Machine-learning estimates, not calculations

{"compound": "Fm-3m HfB12(100) on P-3m1 Rb2PtC2(10-10)", "method": "estimated r2SCAN+rVV10", "remark": "this method failed a lab check: work of separation", "ideal work of separation [J m⁻²]": 0.72}
{"compound": "P63/mmc Ru(10-11) on P6222 TaGe2(10-11)", "method": "estimated r2SCAN+rVV10", "ideal work of separation [J m⁻²]": 4.43}
{"compound": "GaSb(110) covered by K2S3(110)", "method": "estimated r2SCAN+rVV10", "ideal work of separation [J m⁻²]": 0.35}
{"compound": "Rh(111)/PtSi(210) interface", "method": "estimated r2SCAN+rVV10", "remark": "this method has passed no lab check, and failed one on pairs that react", "ideal work of separation [J m⁻²]": 3.55}